Surrogate-model predictions

4H-silicon carbide, defect pair of a bismuth dopant on a silicon site and an oxygen dopant on a carbon site (BiSi–OC) by ML-estimated HSE06 => binding energy Eb for Bi_Si⁺ + O_C⁰ → (Bi_Si–O_C)⁺ (energy released on pairing) 2.36 eV
monoclinic HfO2 (space group P21/c), Br on O's site next to Li on Hf's site by surrogate HSE06 => binding energy Eb for Br_O⁺ + Li_Hf³⁻ → (Br_O–Li_Hf)²⁻ (energy released on pairing) 2.27 eV